Surrogate-model predictions

Zn (0001) [P6$_{3}$/mmc] on a CaO$_{2}$ (001) [I4/mmm] substrate; surrogate r2SCAN+rVV10 (remark: this method failed a lab check: work of separation); separation work 0.83 J/m²
SrHg (110) [Pm-3m] on a Li (110) [Im-3m] substrate; surrogate r2SCAN+rVV10; separation work 1.03 J/m²
Sr (10-11) [P6$_{3}$/mmc] on a PbI$_{2}$ (0001) [P6$_{3}$mc] [4H polytype] substrate; surrogate r2SCAN+rVV10 (remark: this method failed a lab check: work of separation); separation work 1.15 J/m²
SrHg (110) [Pm-3m] on a ThRh$_{3}$ (111) [Pm-3m] substrate; surrogate r2SCAN+rVV10; separation work 2.2 J/m²
Pm-3m KZnF3(110) on P21/m Bi2In4S9(001); surrogate r2SCAN+rVV10; separation work 0.76 J/m²
YB$_{2}$ (10-10) [P6/mmm] on a TbTe (100) [Fm-3m] substrate; surrogate r2SCAN+rVV10; separation work 1.89 J/m²
Yb (100) [Fm-3m] on an AlB$_{2}$ (10-12) [P6/mmm] substrate; surrogate r2SCAN+rVV10; separation work 2.54 J/m²
ZrAl$_{3}$ (101) [I4/mmm] on a Ni$_{2}$Si (001) [Pnma] substrate; surrogate r2SCAN+rVV10; separation work 3.66 J/m²
NiAl (110)/scheelite-type SrMoO$_{4}$ (001) interface; surrogate r2SCAN+rVV10 (remark: this method failed a lab check: a work of adhesion's change between two substrates); ideal work of separation (W$_{sep}$) 0.56 J/m²
PtSi (101) [Pnma] on a CaAgP (10-10) [P-62m] substrate; surrogate r2SCAN+rVV10 (remark: this method failed a lab check: work of separation); separation work 2.11 J/m²
MoB (001) [I4$_{1}$/amd] on a DyH$_{2}$ (111) [Fm-3m] substrate; surrogate r2SCAN+rVV10; separation work 2.65 J/m²
YPt$_{2}$ (110) [Fd-3m] on a SrCN$_{2}$ (01-12) [R-3m] substrate; surrogate r2SCAN+rVV10 (remark: this method failed a lab check: work of separation); separation work 1.19 J/m²
Ta$_{2}$Ni (110) [I4/mcm] on a CdSe (0001)A [P6$_{3}$mc] substrate; surrogate r2SCAN+rVV10 (remark: this method failed a lab check: work of separation); separation work 2.76 J/m²
Fm-3m PtIn2(110) on P63/mmc Lu(0001); surrogate r2SCAN+rVV10; separation work 2.86 J/m²
MnPt (110) [P4/mmm] on a Gd$_{2}$BiO$_{2}$ (103) [I4/mmm] substrate; surrogate r2SCAN+rVV10; separation work 2.05 J/m²
Fm-3m Au(100) on R-3m LiCoO2(0001); surrogate r2SCAN+rVV10 (remark: this method failed a lab check: work of separation); separation work 0.97 J/m²
C2/m Ni3Sn4(001) on Pnma SrZrO3(010); surrogate r2SCAN+rVV10 (remark: this method failed a lab check: work of separation); separation work 1.2 J/m²
Re (0001)/fluorite-type NiSi$_{2}$ (111) interface; surrogate r2SCAN+rVV10 (remark: this method has passed no lab check, and failed one on pairs that react); ideal work of separation (W$_{sep}$) 3.98 J/m²
AlTi$_{4}$N$_{3}$ (0001) [P6$_{3}$/mmc] on a Ru$_{2}$Si (001) [Pnma] substrate; surrogate r2SCAN+rVV10; separation work 5.23 J/m²
NiSb$_{2}$ (010) [Pnnm] on a CuGaS$_{2}$ (101) [I-42d] substrate; surrogate r2SCAN+rVV10 (remark: this method failed a lab check: work of separation); separation work 0.73 J/m²
MgSe (100) [Fm-3m] on a Si (111) [Fd-3m] substrate; surrogate r2SCAN+rVV10; separation work 1.13 J/m²
La$_{4}$Ti$_{3}$O$_{12}$ (10-14) [R-3] on a BaO$_{2}$ (001) [I4/mmm] substrate; surrogate r2SCAN+rVV10; separation work 0.74 J/m²
V (110)/Ti-terminated 211 MAX-type Ti$_{2}$SC (0001) interface; surrogate r2SCAN+rVV10 (remark: this method has passed no lab check, and failed one on pairs that react); ideal work of separation (W$_{sep}$) 4.57 J/m²
La (001)/Si-terminated W5Si3-type W$_{5}$Si$_{3}$ (110) interface; surrogate r2SCAN+rVV10 (remark: this method has passed no lab check, and failed one on pairs that react); ideal work of separation (W$_{sep}$) 2.71 J/m²